Surrogate-model predictions

estimated r²SCAN+rVV10 run on Y(0001) coating on GaN(10−10) (remark: this method failed its lab check) finished: interfacial work of separation = 2.92 J/m2
estimated r²SCAN+rVV10 run on TbAsO4(100)/KNdS2(0001) stack finished: interfacial work of separation = 0.37 J/m2
estimated r²SCAN+rVV10 run on Sr3P2O8(0001)/SnTe(111) stack finished: interfacial work of separation = 0.27 J/m2
estimated r²SCAN+rVV10 run on Ti2GaN(0001)/Ti2C(111) stack finished: interfacial work of separation = 5.57 J/m2